Estimates for ideal, clean interfaces

[ML-estimated r2SCAN+rVV10] fcc Pd(100) on cubic ZrRu(100): ideal work of separation (W_sep) = 5.29 J/m2
[ML-estimated r2SCAN+rVV10] monoclinic TiO(20-1) on hexagonal LiPd(0001): ideal work of separation (W_sep) = 2.95 J/m2
[ML-estimated r2SCAN+rVV10] orthorhombic SiSe2(010) on tetragonal SnO(001): ideal work of separation (W_sep) = 0.19 J/m2
[ML-estimated r2SCAN+rVV10] rhombohedral SrSn2As2(0001) on hexagonal WN(0001): ideal work of separation (W_sep) = 1.83 J/m2
[ML-estimated r2SCAN+rVV10] P63/mmc BaAgSb(0001) on P-3m1 SrMg2Sb2(0001): ideal work of separation (W_sep) = 0.84 J/m2
[ML-estimated r2SCAN+rVV10] cubic SnF3(100) on orthorhombic CaCl2(100): ideal work of separation (W_sep) = 0.43 J/m2
[ML-estimated r2SCAN+rVV10] orthorhombic TiSi(210) on cubic CsPbF3(110) (remark: this method failed a lab check: work of separation): ideal work of separation (W_sep) = 0.96 J/m2
[ML-estimated r2SCAN+rVV10] orthorhombic Pd3Te2(110) on orthorhombic Rb2S3(100) (remark: this method failed a lab check: work of separation): ideal work of separation (W_sep) = 0.76 J/m2
[ML-estimated r2SCAN+rVV10] I41/amd YSi2(001) on Fddd TiGe2(111): ideal work of separation (W_sep) = 1.87 J/m2
[ML-estimated r2SCAN+rVV10] P4/mmm MnGa(001) on I-42d CuGaSe2(103) (remark: this method failed a lab check: work of separation): ideal work of separation (W_sep) = 2.3 J/m2
[ML-estimated r2SCAN+rVV10] tetragonal Ti5Se4(100) on cubic CuI(110) (remark: this method failed a lab check: work of separation): ideal work of separation (W_sep) = 0.3 J/m2
[ML-estimated r2SCAN+rVV10] hexagonal Ru(10-11) on trigonal BaMg2Bi2(0001) (remark: this method failed a lab check: work of separation): ideal work of separation (W_sep) = 2.31 J/m2
[ML-estimated r2SCAN+rVV10] tetragonal CdZnTe2(100) [zincblende (110)] on cubic C(100): ideal work of separation (W_sep) = 2.82 J/m2
[ML-estimated r2SCAN+rVV10] orthorhombic TaNi3(001) on tetragonal Ta2Ni(110): ideal work of separation (W_sep) = 5.52 J/m2
[ML-estimated r2SCAN+rVV10] orthorhombic TiSi(001) on α-Ta(100): ideal work of separation (W_sep) = 4.21 J/m2
[ML-estimated r2SCAN+rVV10] ZrSi2-type HfGe2(010) on palmierite-type Sr3V2O8(01-12) (remark: this method failed a lab check: work of separation): ideal work of separation (W_sep) = 1.11 J/m2